Machine-learning estimates, not calculations

- V3S(110) [I-42m] grown on Ag2BaGeS4(001) [I-42m]: ML-r²SCAN+rVV10 (remark: this method failed a lab check: work of separation) work of separation 1.5 J/m²
- Co2B(101) [I4/mcm] grown on MgPd(110) [Pm-3m]: ML-r²SCAN+rVV10 work of separation 2.9 J/m²
- Fe3Si(111) [Fm-3m] grown on Sr4As2O(001) [I4/mmm]: ML-r²SCAN+rVV10 (remark: this method failed a lab check: work of separation) work of separation 1.7 J/m²
- Fm-3m Ac(110) on Fd-3m Si(111): ML-r²SCAN+rVV10 (remark: this method failed a lab check: work of separation) work of separation 2.5 J/m²